ML-r2SCAN with HSE06 band edges predicts that Ce on Al's site in AlSc3N4 (P-43m) (remark: further charges may be stable) has a (+/0) donor level above the valence band of 2.48 eV.